Fd-3m C(111)/P6_3/mmc InSe(0001) heterostructure
functional: ML-r2SCAN+rVV10 with HSE06 band edges
valence offset (film less substrate): -1.12 eV

P-3m1 BaMg2Bi2(0001)/P6_3/mmc BaAgSb(10-12) heterostructure
functional: ML-r2SCAN+rVV10 with HSE06 band edges
valence offset (film less substrate): -0.28 eV

R-3m Ba3P2O8(0001) on P63mc GaN(0001)A
functional: ML-r2SCAN+rVV10 with HSE06 band edges
valence offset (film less substrate): -1.84 eV

Cc Cu2GeS3(010) on I4/mmm CsAuCl3(112)
functional: ML-r2SCAN+rVV10 with HSE06 band edges
valence offset (film less substrate): 0.37 eV

Fm-3m PbTe(110) on P63mc InN(11-20), fit 2
functional: ML-r2SCAN+rVV10 with HSE06 band edges
valence offset (film less substrate): 1.07 eV

R-3m MgCN2(11-20) on R-3c TeO3(10-11)
functional: ML-r2SCAN+rVV10 with HSE06 band edges
valence offset (film less substrate): 2.20 eV

P-3m1 CaCd2Sb2(0001)/P4_2/mnm TiO2(100) heterostructure
functional: ML-r2SCAN+rVV10 with HSE06 band edges
valence offset (film less substrate): 3.27 eV

Fm-3m Mg2Si(110)/P6_3mc PbI2(0001) [4H polytype] heterostructure, coincidence cell 2
functional: ML-r2SCAN+rVV10 with HSE06 band edges
valence offset (film less substrate): 2.43 eV

R-3m NaInSe2(11-20)/I-42d ZnGeP2(110) heterostructure
functional: ML-r2SCAN+rVV10 with HSE06 band edges
valence offset (film less substrate): -1.05 eV

R-3c Al2O3(0001)/P4_2/mcm AgTaF6(102) heterostructure
functional: ML-r2SCAN+rVV10 with HSE06 band edges
valence offset (film less substrate): -0.03 eV

I-42d CuGaTe2(110)/Fd-3m Si(110) heterostructure, coincidence cell 4
functional: ML-r2SCAN+rVV10 with HSE06 band edges
valence offset (film less substrate): 0.02 eV

P42/nmc HgI2(001) on I-42m Cu2HgGeS4(001)
functional: ML-r2SCAN+rVV10 with HSE06 band edges
valence offset (film less substrate): -1.13 eV

Fm-3m PbSe(100)/P6_3/mmc BaAgP(10-12) heterostructure
functional: ML-r2SCAN+rVV10 with HSE06 band edges
valence offset (film less substrate): -0.60 eV

C2/m Ga2O3(100)/I4/mmm Ca4P2O(001) heterostructure
functional: ML-r2SCAN+rVV10 with HSE06 band edges
valence offset (film less substrate): -3.33 eV

P6_3/mmc BaNiO3(11-20)/Cmc2_1 BaZnF4(010) heterostructure
functional: ML-r2SCAN+rVV10 with HSE06 band edges
valence offset (film less substrate): 1.92 eV

Pbca ZnAs(010) on Pna21 MgGeN2(010)
functional: ML-r2SCAN+rVV10 with HSE06 band edges
valence offset (film less substrate): 2.12 eV

Cmc2_1 Ca3Ti2O7(100)/I-42d CuGaS2(110) heterostructure
functional: ML-r2SCAN+rVV10 with HSE06 band edges
valence offset (film less substrate): -2.24 eV

I-42d CuInTe2(001)/I-42m Cu2CdSiTe4(001) heterostructure
functional: ML-r2SCAN+rVV10 with HSE06 band edges
valence offset (film less substrate): -0.03 eV

Fm-3m Mg2Ge(110)/Fd-3m Ge(111) heterostructure
functional: ML-r2SCAN+rVV10 with HSE06 band edges
valence offset (film less substrate): -0.23 eV

Fm-3m CeO2(111)/R-3m RbHoO2(0001) heterostructure
functional: ML-r2SCAN+rVV10 with HSE06 band edges
remark: 4f levels left out
valence offset (film less substrate): -2.08 eV

P4_12_12 TeO2(100)/P-3m1 La2O3(0001) heterostructure
functional: ML-r2SCAN+rVV10 with HSE06 band edges
valence offset (film less substrate): -0.12 eV

P2_1/m V2O5(001)/Pm-3m BaSnO3(110) heterostructure
functional: ML-r2SCAN+rVV10 with HSE06 band edges
valence offset (film less substrate): -1.54 eV

C2/m CuNbO3(021)/R-3m LiCoO2(10-14) heterostructure
functional: ML-r2SCAN+rVV10 with HSE06 band edges
valence offset (film less substrate): 0.75 eV

P6_3/mmc Li3As(0001)/Fm-3m BaF2(110) heterostructure
functional: ML-r2SCAN+rVV10 with HSE06 band edges
valence offset (film less substrate): 6.26 eV

I-42d SiO2(001)/P3_221 SiO2(10-11) heterostructure, coincidence cell 4
functional: ML-r2SCAN+rVV10 with HSE06 band edges
valence offset (film less substrate): -0.26 eV

Cmcm Ta3N5(023)/Pnma Sb2Se3(100) heterostructure
functional: ML-r2SCAN+rVV10 with HSE06 band edges
valence offset (film less substrate): -0.63 eV

Fm-3m MgO(100)/I4/mmm Ba2HfS4(001) heterostructure
functional: ML-r2SCAN+rVV10 with HSE06 band edges
valence offset (film less substrate): -1.29 eV

Fm-3m NaI(110)/Fd-3m Si(110) heterostructure
functional: ML-r2SCAN+rVV10 with HSE06 band edges
valence offset (film less substrate): -2.17 eV

I-42d CuAlTe2(001)/I4/mmm BaO2(001) heterostructure
functional: ML-r2SCAN+rVV10 with HSE06 band edges
valence offset (film less substrate): 0.31 eV

Pnnm RuAs2(001)/P3_221 SiO2(10-10) heterostructure
functional: ML-r2SCAN+rVV10 with HSE06 band edges
valence offset (film less substrate): 3.60 eV

F-43m ErAuSn(110)/I-42d CuGaSe2(110) heterostructure
functional: ML-r2SCAN+rVV10 with HSE06 band edges
remark: 4f levels left out
valence offset (film less substrate): 0.88 eV

F-43m GaP(110)/F-43m ErNiSb(110) heterostructure, coincidence cell 2
functional: ML-r2SCAN+rVV10 with HSE06 band edges
remark: 4f levels left out
valence offset (film less substrate): -0.75 eV